Estimated by a model fitted to DFT

According to ML-estimated r2SCAN+rVV10, the cadmium chloride (0001) (R-3m)/barium trisulfide (101) (P-421m) interface has a W_sep of 0.26 J m-2.